Estimates, from a fitted model

ML-estimated Debye temperature Θ_D [K]
Sn3P2: 263
Mo0.8Ir0.2: 385
PrIn6Bi2Pt5: 192
Zr13Sb: 259
YB2C: 725
Ca3PSi2: 412
TbSnGe (No. 194): 261
CsLa2AsSe10: 176
HfNb0.9Zr0.1Ti: 191
Y2Ga4O9: 579
DySc3: 268
BaNiSi3: 417
Mn10NbSi6: 544
La9Ru4Tl5: 150
Ba2CrAs2O9: 334
FeRhGa3: 334
SrCu2P2 (I4/mmm): 338
Y2Cu3O: 315
AgCuNO4: 223
Re0.96Zr0.04C2: 708
Ag2GeP2: 241
SnAu2 (Fd-3m): 161
Nb1.71Ru0.29: 336
Ba0.85Ir4As11.04Zn0.96: 309